Properties predicted by machine learning for possibly hypothetical materials (not calculations):

compound & symmetry & system & functional & remark & result \\
\hline
Sc1 Zn3 Zr3 & C2/m & - & ML-r2SCAN & - & unscreened plasma frequency 2.04 eV \\
Bi1 C2 Sb1 Sc4 & P$\bar{6}$m2 & (10$\bar{1}$0) surface & ML-r2SCAN & - & adsorption energy E$_{ads}$ of H at the r2SCAN level -0.42 eV \\
a-Al$_{0.7}$La$_{0.3}$O$_{0.91}$N$_{0.39}$/Si gate stack & - & - & ML-r²SCAN with hybrid band edges & a learned potential made the glass; this method failed a lab check & conduction band offset (Al$_{0.7}$La$_{0.3}$O$_{0.91}$N$_{0.39}$ relative to Si) 1.38 eV \\
Ba1 N4 Zn1 Zr2 & Cmcm & - & ML-r2SCAN & - & electron band mass 0.57 m₀ \\
NbAg on amorphous ZrO2 & - & - & ML-r2SCAN & a learned potential made the glass; this method failed a lab check & EWF 3.93 eV \\
La1 O12 Re3 & P6$_{3}$/m & (0001) surface, from the bulk band edges & ML-r²SCAN+rVV10 & - & valence band maximum below the vacuum level 9.05 eV \\
a-Al$_{41}$Ge$_{12}$N$_{47}$ (at.%, density 2.115 g/cm³) & - & - & ML-r2SCAN & a learned potential made the glass & ε(0) 8.3 \\
a-SiO$_{2}$–Ta$_{2}$O$_{5}$–HfO$_{2}$ (68.6 mol% SiO$_{2}$, 18.3 mol% Ta$_{2}$O$_{5}$, 13 mol% HfO$_{2}$) & - & - & ML-r²SCAN+rVV10 & a learned potential made the glass & material density 4.54 g/cm³ \\
F1 Ge6 Sr10 & I$\bar{4}$2m & (213) surface & ML-r2SCAN & - & specific surface energy 0.65 J/m² \\
Mo(110) coating on calcite-type CaCO$_{3}$(10$\bar{1}$4) & - & - & ML-r²SCAN+rVV10 with HSE06 band edges & - & electron injection barrier 3.02 eV \\
GaAs$_{0.5}$Sb$_{0.5}$/In$_{0.875}$Al$_{0.125}$P interface, (001) orientation, at the in-plane lattice constant of In$_{0.0625}$Al$_{0.9375}$As & - & - & ML-HSE06+SOC & this method failed a lab check & VBO (GaAs$_{0.5}$Sb$_{0.5}$ relative to In$_{0.875}$Al$_{0.125}$P) 1.01 eV \\
fcc Al(100) on a Pa$_{2}$C(100) (Fd$\bar{3}$m) substrate & - & - & ML-r²SCAN+rVV10 & this method failed a lab check & ideal work of separation 2.68 J/m² \\